{"compound": "Ru4AgBi3", "space_group": "Pm", "method": "ML-r2SCAN", "interband contribution to ε_2 at 1 eV": 37}
{"compound": "H13C15Br5N6O2", "space_group": "P-1", "method": "ML-r²SCAN+rVV10 shifted to the HSE06 gap", "Abbe number V_d": 20}
{"compound": "CrAu", "space_group": "Cmmm", "method": "ML-r2SCAN", "universal elastic anisotropy index": 1.9}
{"compound": "Pd2Ga on Ge(111)", "method": "ML-r²SCAN with HSE06 band edges", "remark": "this method failed a lab check", "p-SBH [eV]": 0.0}